# Predictions of a model fitted to DFT (not calculations)

Calculations on tetragonal Mg3Tl3Ga2Cu10Ir2 in #111 with ML-r2SCAN yield a stiffness matrix element C12 of 73 GPa.

With ML-r2SCAN, we obtain for hexagonal magnesium scandium carbide (MgSc2C) in #194 a stiffness matrix element C12 of 42 GPa.

Calculations on Y2Se2S in C2/m with ML-r2SCAN yield a stiffness matrix element C12 of 31 GPa.

Calculations on rhombohedral titanium vanadium oxide (Ti3VO8) in #166 with ML-r²SCAN+rVV10 yield a stiffness matrix element C12 of 130 GPa.

With ML-r2SCAN, we obtain for hexagonal Mn-Nb-In-Ru compound Mn6Nb4InRu in #189 a stiffness matrix element C12 of 75 GPa.

Calculations on triclinic Cr2NpV3(PO4)6 in #1 with ML-r²SCAN+U yield a stiffness matrix element C12 of 110 GPa.

Calculations on Ba7CaBi4Te8P4 in R3 with ML-r²SCAN+rVV10 yield a stiffness matrix element C12 of 21 GPa.

With ML-r²SCAN+rVV10, we obtain for Ge5H16N2O11S2U in P-1 a stiffness matrix element C12 of 15 GPa.

With ML-r²SCAN+U, we obtain for trigonal ZnFeP4O12 in #163 a stiffness matrix element C12 of 60 GPa.

Calculations on hexagonal Ca-Nb-Ga compound CaNbGa in #187 with ML-r2SCAN yield a stiffness matrix element C12 of 63 GPa.

Calculations on tetragonal LaV3CrCuGe2Ir in #119 with ML-r2SCAN yield a stiffness matrix element C12 of 80 GPa.

Calculations on CuSnO2 in P63/mmc with ML-r2SCAN yield a stiffness matrix element C12 of 79 GPa.

With ML-r2SCAN, we obtain for Ba2MgZn3In4 in P-4m2 a stiffness matrix element C12 of 19 GPa.

With ML-r2SCAN, we obtain for tetragonal Sr-Au-Ga-Tc compound SrAu5Ga2Tc in #123 a stiffness matrix element C12 of 73 GPa.

With ML-r²SCAN+rVV10, we obtain for triclinic C22H12TiO8 in #2 a stiffness matrix element C12 of 12 GPa.

Calculations on CaSc2GaGe in I4mm with ML-r2SCAN yield a stiffness matrix element C12 of 44 GPa.

Calculations on tetragonal La-Ta-Sn compound LaTaSn in #129 with ML-r2SCAN yield a stiffness matrix element C12 of 82 GPa.

With ML-r2SCAN, we obtain for monoclinic CrNb2Te2Se4 in #8 a stiffness matrix element C12 of 19 GPa.

Calculations on cubic La-Co-Sn compound La4CoSn in #216 with ML-r2SCAN yield a stiffness matrix element C12 of 36 GPa.

Calculations on monoclinic Ba3Ga10GeO20 in #12 with ML-r2SCAN yield a stiffness matrix element C12 of 82 GPa.

Calculations on hexagonal Sm-Au-Zr compound SmAuZr in #186 with ML-r2SCAN yield a stiffness matrix element C12 of 78 GPa.

Calculations on CaScPd2Pt6B2 in P6/mmm with ML-r2SCAN yield a stiffness matrix element C12 of 134 GPa.

Calculations on Na2Tl in C2221 with ML-r2SCAN yield a stiffness matrix element C12 of 9 GPa.

With ML-r2SCAN, we obtain for trigonal Ca-Y-Rb compound CaY2Rb3 in #164 a stiffness matrix element C12 of 6 GPa.

With ML-r²SCAN+U, we obtain for BaCo2GeO6 in P2 a stiffness matrix element C12 of 72 GPa.

With ML-r2SCAN, we obtain for UZn4Ge12 in Im-3 a stiffness matrix element C12 of 47 GPa.

Calculations on cubic Hf-Ti-Ir compound HfTi2Ir in #225 with ML-r2SCAN yield a stiffness matrix element C12 of 132 GPa.

Calculations on LaTi2Mg9 in P4/mmm with ML-r2SCAN yield a stiffness matrix element C12 of 33 GPa.

With ML-r2SCAN, we obtain for Zr2In4Bi2W2O17 in Cmmm a stiffness matrix element C12 of 95 GPa.

Calculations on monoclinic Sc2Ge3Si2 in #12 with ML-r2SCAN yield a stiffness matrix element C12 of 53 GPa.

Calculations on orthorhombic yttrium magnesium niobium sulfide (YMgNbS4) in #74 with ML-r2SCAN yield a stiffness matrix element C12 of 50 GPa.

With ML-r2SCAN, we obtain for trigonal actinium trihydride in #165 a stiffness matrix element C12 of 39 GPa.